Estimated by a model fitted to DFT

We ran ML-hybrid DFT (HSE06) on the Te$_\text{O}$-Na$_\text{Hf}$ associate in monoclinic hafnium oxide (space group #14) and found that its binding energy (positive if they attract) (Na_Hf(-3) + Te_O(0) → Na_Hf–Te_O(-3)) is 1.09 eV.
When the C$_\text{i}$-Ge$_\text{Ga}$ associate in wurtzite gallium nitride is calculated with ML-estimated hybrid DFT (HSE06), the binding energy (positive if they attract) (Ge_Ga(+1) + C_i(0) → Ge_Ga–C_i(+1)) is 0.15 eV.
We ran surrogate hybrid DFT (HSE06) on the Mn$_\text{Al}$-Ge$_\text{Al}$ associate in alpha-alumina and found that its binding energy (positive if they attract) (Ge_Al(+1) + Mn_Al(0) → Ge_Al–Mn_Al(+1)) is 0.13 eV.